A fitted model's guesses:

ML-r²SCAN+rVV10 shifted to the HSE06 gap gives C3H9SeBr [P21/m] a static electronic birefringence of 0.11.
ML-DFT-r2SCAN predicts that CuPt3 [Pmmm] has an imaginary part of the interband dielectric function at 0.75 eV of 73.
ML-DFT-r2SCAN gives Cu6Mg3Sn3Se4S8 [Cm] a single-crystal elastic constant C13 of 50 GPa.
ML-DFT-r2SCAN gives BaAgInSe3 [P21/m] (at 300 K) a heat-capacity-weighted relative anharmonic linewidth (% of phonon frequency) of 5.2.
ML-DFT-r2SCAN gives SnAu2Ge [R-3m] a Young's modulus of elasticity of 52 GPa.
ML-r²SCAN + spin-orbit coupling gives PtCdCl6 [C2] a spin splitting of the valence band of 18.3 meV.
ML-r²SCAN+rVV10 gives Co(0001) deposited on rock salt-type TiN(110) an interfacial spacing d of 2.0 Å.
ML-r²SCAN+U predicts that NiZnO3 [P-1] has a single-crystal elastic constant C13 of 126 GPa.
ML-DFT-r2SCAN gives Fe23Al6 [Fm-3m] a spin polarization of the current of 82 %.
ML-DFT-r2SCAN gives ScCuBaSe3 [Cmcm] a phonon band center of 134 cm^-1.
ML-r²SCAN+U gives Rb2FrMoF6 [C2/c] a largest local spin moment inside an integration sphere of 1.8 μ_B.
ML-DFT-r2SCAN gives Y2As4O13 [C2221] a maximum longitudinal g coefficient of 5 mV m/N.
ML-DFT-HSE06 gives Ba2SrCaBe2Te2O12 [P42/nnm] an estimated band gap with SOC of 4.3 eV.
ML-DFT-r2SCAN gives Sn2Pd5Sr [Immm] a N(E_F) with SOC of 0.46 per eV per atom.
ML-DFT-r2SCAN gives Sr2Pt3Ag [P63/mmc] a real part of the relative permittivity at 633 nm of 0.
ML-DFT-r2SCAN predicts that Ga6PPd4Pt [Imm2] has an imaginary part of the interband dielectric function at 0.5 eV of 68.
ML-r²SCAN+rVV10 gives CdCaBa10S12 [P1] (at 300 K) a heat-capacity-weighted relative anharmonic linewidth (% of phonon frequency) of 3.9.
ML-r²SCAN+rVV10 predicts that InHf3Se6 [P-31m] has a lattice vibrational free energy at 50 K of 23 meV atom⁻¹.
ML-r²SCAN with HSE06 band edges gives Ni on Mg's site in MgGeN2 [Pna21] (in the growth that favours it most) (remark: further charges may be stable) a defect formation energy at the valence band maximum (q = 0) of 2.0 eV.
ML-DFT-r2SCAN gives La2LuS4I [P4/mmm] (at 300 K) a C_V of 1.5 MJ/(m³ K).
ML-DFT-r2SCAN gives Ga3AgCu4La2 [P-4m2] a single-crystal elastic constant C11 of 128 GPa.
ML-r²SCAN+D4 gives Li7I8 [C2/m] a magnetic moment per atom of 0.00 μB/atom.
ML-r²SCAN + spin-orbit coupling predicts that AlBeLa3O7 [P63] has a SOC-induced conduction-band spin splitting of 0 meV.
ML-DFT-r2SCAN gives Al6Cu6V [Immm] a ratio of bulk modulus to shear modulus of 1.6.
ML-DFT-r2SCAN gives ZnPtPd2 [P4/mmm] an E_coh (SOC) of 4.1 eV atom⁻¹.
ML-DFT-r2SCAN gives Zr2Ir5Sn [Pbam] an imaginary part of the interband dielectric function at 1.25 eV of 26.
ML-r²SCAN, against HSE06's band edges predicts that a Be_i center in WZrTeO8 [C2] has a deepest defect level measured from the nearest band edge of 1.4 eV.
ML-r²SCAN + spin-orbit coupling gives Sc4Ag3LiS8 [R-3m] a r2SCAN E_g w/ SOC of 1.5 eV.
ML-DFT-r2SCAN predicts that NiRuGa [Pnma] has a −Re(ε)/Im(ε) at a wavelength of 633 nm of 0.2.
ML-DFT-r2SCAN predicts that Fe3Mn2Yb3Si8 [R3] has a bulk modulus of 103 GPa.
ML-r²SCAN+rVV10 predicts that glassy Sc2O3–SiO2–Ta2O5–WO3 (25.9 mol% Sc2O3, 43.2 mol% SiO2, 18 mol% Ta2O5, 12.9 mol% WO3) (remark: a learned potential made the glass) has a mean nearest-neighbour bond distance of 1.93 Å.
ML-DFT-r2SCAN gives Cr5Cu5Y2 [Pmmm] a density ρ of 6.8 g/cc.